According to ML-r²SCAN, CaMnRhO₆ [P312] has a widest phonon gap of 54 cm-1. At the ML-r²SCAN level, La8RuRh2Pd [P2/m] shows a resistivity times mean free path along worst axis of 31.5 ×10⁻¹⁶ Ω m². At the ML-r²SCAN level, La₈Sc [I4/mmm] shows an elastic constant (C66) of 10.1 GPa. At the ML-r²SCAN+rVV10 level, CuInSeS [I2₁2₁2₁] shows an electron mass (along c) of 0.076 m_e. According to ML-r²SCAN, BaCu₂Ag₃ [P6/mmm] has a hydrostatic bulk modulus of 68 GPa. According to ML-r²SCAN, Pd₃Zn₇ [Im3̄m] has a wavelength (dip in reflectance) of 452 nm. According to ML-r²SCAN, Y₇ThC₈ [P4/mmm] has a volume of 17.0 Å³/atom. At the ML-r²SCAN level, Hf₂TiNi₃Mo₂Pd₅ [Pbam] shows an interband ε2 (5 eV) of 9.5. At the ML-r²SCAN level, Sc3Mg3NiAu2 [P-62m] shows a plasmonic quality −ε1/ε2 at 633 nm of 0.44. At the ML-r²SCAN level, Na₂K₂TeO₆ [C2/m] (calculated at 300 K) shows a frequency below which heat is carried (50%) of 58.3 cm-1. According to ML-r²SCAN shifted to the HSE06 gap, RbReF₈ [P4/nmm] has a refractive index at long wavelengths of 1.66. According to ML-r²SCAN+rVV10, NbV2Te6 [C2/m] has a cohesive energy with spin-orbit coupling of 3.80 eV/atom. At the ML-r²SCAN+rVV10 level, C₁₂H₁₂HoNaO₁₂ [C222₁] shows a hole mass (along c) of 1.09 m_e. According to ML-r²SCAN+rVV10 and r²SCAN, Ac₄Lu₂S₉ [Pnma] has a hole Frohlich coupling of 2.21. At the ML-r²SCAN+rVV10 shifted to the HSE06 gap level, RbTl₂VSe₄ [I4̄2m] shows a refractive index at 589 nm (across c) of 3.31. At the ML-r²SCAN level, Hf9Fe3Te2As10 [Pmmn] shows a vibrational free energy (50 K) of 27.7 meV/atom.